Machine-learning estimates, not calculations

Formula & Functional & Remark & Ideal work of separation [J m⁻²] \\
\hline
P4/nmm InBi(102) on I-42d CdSnAs2(110) & ML-predicted r²SCAN+rVV10 & this method failed a lab check: work of separation & 0.59 \\
Pm-3m NbIr3(110) on I4/mmm NbGa3(001) & ML-predicted r²SCAN+rVV10 & - & 4.69 \\
cubic actinium dihydride (110) covered by hexagonal tantalum disilicide (0001) & ML-predicted r²SCAN+rVV10 & - & 1.93 \\
orthorhombic aluminum tantalate (010) covered by hcp osmium(0001) & ML-predicted r²SCAN+rVV10 & this method failed a lab check: work of separation & 1.51 \\
Fm-3m Rh(100) on Fm-3m Au(100) & ML-predicted r²SCAN+rVV10 & - & 3.48 \\
stannite silver zinc tin sulfide (103) covered by tetragonal Pt$_3$Ge(101) & ML-predicted r²SCAN+rVV10 & this method failed a lab check: work of separation & 1.56 \\
wurtz-stannite Cu$_2$HgSiSe$_4$(010) covered by NiAs-type rhodium monotelluride (10$\bar{1}$1) & ML-predicted r²SCAN+rVV10 & this method failed a lab check: work of separation & 0.81 \\
tetragonal hafnium oxide (101) covered by trigonal platinum diselenide (0001) & ML-predicted r²SCAN+rVV10 & this method failed a lab check: work of separation & 0.58 \\
Pm-3m TbZn(110) on Fm-3m Pb(100) & ML-predicted r²SCAN+rVV10 & - & 1.6 \\
Fm-3m InTe(111) on R-3m RbSmO2(10-14) & ML-predicted r²SCAN+rVV10 & this method failed a lab check: work of separation & 0.71 \\
tetragonal titanium trialuminide (001) covered by hexagonal chromium aluminum carbide (0001) & ML-predicted r²SCAN+rVV10 & - & 4.74 \\
rhombohedral arsenic(0001) covered by cubic YbHg(111) & ML-predicted r²SCAN+rVV10 & - & 1.19 \\